ordered AlSi0.5Ge0.5Pt5 (C2221) by ML-r2SCAN -> formation energy -0.65 eV/atom
C8H8Br2CdN2S2 (P-1) by ML-r2SCAN+rVV10 -> formation energy -0.16 eV/atom
SrMnWO6 (F-43m) by ML-r2SCAN+U -> formation energy -2.36 eV/atom
Ti3BeB5 (Imma) by ML-r2SCAN -> formation energy -0.96 eV/atom
SrVO2(AsO4) (P21/c) by ML-r2SCAN -> formation energy -2.40 eV/atom
ordered AgAlTe1.5Se0.5 (C2) by ML-r2SCAN+rVV10 -> formation energy -0.46 eV/atom
Pd6AgSb (P4/mmm) by ML-r2SCAN -> formation energy -0.21 eV/atom
K2AlNpO6 (Fm-3m) by ML-r2SCAN -> formation energy -2.65 eV/atom
Mg3RuGa2 (Immm) by ML-r2SCAN -> formation energy -0.19 eV/atom
CeRh2Zn (P63/mmc) by ML-r2SCAN -> formation energy -0.70 eV/atom
Mg3CuAg6Au2O12 (C2/m) by ML-r2SCAN+U -> formation energy -0.96 eV/atom
Sc7SbS5 (Amm2) by ML-r2SCAN+rVV10 -> formation energy -1.84 eV/atom